Estimates, from a fitted model

Each compound, then its ML-estimated work function φ [eV]
Ga0.03Ir0.97, 5.54
Ge0.8Sn0.2, 4.66
Co(BiTe2)2, 4.78
SnTe2S6 (R3), 5.22
TlBi0.6Sc0.4Te2, 4.62
PdCuO2, 5.74
RbC, 2.95
TlBi0.12Ga0.88Te2, 5.02
PtSe (P4_2/mmc), 5.37
GaSnTe, 4.64
Zn0.56Sn1.44N2, 4.60
As2S4Ge, 5.41
Zr2SnS2N2, 4.47
Pt0.9Ni0.1 (Fm-3m), 5.63
Ni2O, 4.79
Sr0.78La0.22B6 (Pm-3m), 2.62